Estimated by a model fitted to DFT

At the ML-HSE06 level, a nearest-neighbor pair of Sn in place of one Hf atom and a Re_Hf substitution in monoclinic HfO2 (remark: shallow levels aren't counted) shows a ε(+1/0) referenced to the valence band edge of 3.77 eV.